# Machine-learning estimates for possibly hypothetical materials

We ran ML-r²SCAN and r²SCAN+rVV10 on O (C2221) and found that its ε(0) is 5.55.
We ran ML-DFT (r2SCAN) on trigonal CsTlCdCl₆ (P312) and found that its average electron effective mass is 1.23 m₀.
We ran ML-DFT (r2SCAN) on orthorhombic Sr₁₂La₃MnH₃₄ (Pna2₁) and found that its enthalpy of formation is -0.59 eV atom⁻¹.
We ran ML-r²SCAN+rVV10 on rhombohedral ordered Sr₀.₅Ca₀.₅Te (R3̄m) (at 300 K) and found that its isotopically pure lattice thermal conductivity is 7.1 W m-1 K-1.
We ran ML-r²SCAN+rVV10 on triclinic Ba₉In₆P₈S₃₀ (P1) and found that its predicted bandgap is 2.14 eV.
When a film of cubic VN(100) on orthorhombic PbCl₂(001) is calculated with ML-r²SCAN+rVV10 with HSE06 band edges (remark: this method failed a lab check), the Schottky barrier to the conduction band is 0.70 eV.
When hexagonal V₄GeC₃ (P6₃/mmc) is calculated with ML-DFT (r2SCAN), the bulk resistivity at room temperature is 41.8 μΩ cm.
We ran ML-DFT (r2SCAN) on amorphous SiO2/HfO2 with an oxide layer of 75% Be and 25% Cs (remark: a learned potential made the glass; this method failed a lab check; the HfO2 is largely crystalline) and found that its ΔV_T is -0.551 V.
When amorphous N49Pt51 at 1.947 g/cm³ is calculated with ML-r²SCAN+rVV10 (remark: a learned potential made the glass), the Young's modulus is 90 GPa.
When a film of orthorhombic Nb₃B₄(001) on cubic CsPbCl₃(110) is calculated with ML-r²SCAN+rVV10 with HSE06 band edges (remark: this method failed a lab check), the Schottky barrier to the conduction band is 0.66 eV.
When tetragonal Ti₂GeSb₃ (P4̄m2) is calculated with ML-DFT (r2SCAN), the enthalpy of formation is -0.38 eV atom⁻¹.
We ran ML-r²SCAN+rVV10 on triclinic Rb₄GeSiSe₆ (P1̄) and found that its average electron effective mass is 1.80 m₀.